These calculated values have been blurred a little, so none is exact

- monoclinic zirconium oxide, migration of the Sc_Zr–Va_Zr pair, -5 charge state: approximate HSE06 (remark: The guest and the vacancy have formal charges of one sign, so they may repel, and be kept together only by the definition) migration energy (Em) parallel to [0 0 1] 2.69 eV
- aluminum nitride, calcium-on-aluminum substitution paired with an yttrium-on-aluminum substitution: approximate HSE06 (+1/0) thermodynamic transition level above the valence band edge 0.94 eV
- monoclinic hafnium dioxide, strontium-on-hafnium substitution paired with a titanium-on-hafnium substitution: approximate HSE06 Eb for Sr_Hf (q = -2) + Ti_Hf (q = 0) -> (Sr_Hf-Ti_Hf) (q = -2) (positive means attraction) 0.5 eV
- 4H-silicon carbide, gallium-on-silicon substitution paired with a vanadium-on-silicon substitution: approximate HSE06 Eb for neutral pair from neutral constituents (positive means attraction) 0.93 eV
- diamond cubic Si (space group Fd-3m), Sn on Si's site next to interstitial Si: approximate HSE06 Eb for neutral pair from neutral constituents (positive means attraction) 0.12 eV
- zircon-type hafnium orthosilicate, Taᵢ diffusion, +5 charge state: approximate HSE06 migration energy (Em) parallel to [0 0 1] 1.24 eV
- hexagonal boron nitride, carbon-on-nitrogen substitution paired with a vacant nitrogen site: approximate HSE06 (remark: C_N–v_N(-1) has rearranged away from the named sites) Eb for C_N (q = -1) + Va_N (q = 0) -> (C_N-Va_N) (q = -1) (positive means attraction) 0.43 eV